This document contains no calculations or measurements, only machine-learned estimates of what each named method would give. Some random noise has been added.

Entry for a defect pair in quartz-type GeO2 with substitutional Br on the O site next to substitutional P on the Ge site: ML-estimated HSE06 binding energy (drop in energy from two distant neutral defects to one neutral pair) = about 0.1 eV.
For the P_Ge substitutional defect located at the Ge(001)/Sb boundary (remark: an idealized interface), the dopant segregation energy (best interface site relative to the semiconductor interior, negative if the interface is preferred) at the ML-estimated r2SCAN level of theory is -1.03 eV.
Q: What is the ML-estimated HSE06 pair dissociation energy (energy needed to split the neutral pair into isolated neutral defects) for substitutional Re on the Si site and one Bi atom in place of a host Si atom on neighbouring sites in Si? A: about 1.3 eV.
In ML-estimated HSE06, the defect binding energy (pair and separate parts all uncharged, positive means bound) associated with a defect pair in zinc-blende InP with Si occupying one P site next to the Ti_i defect is 2.15 eV.
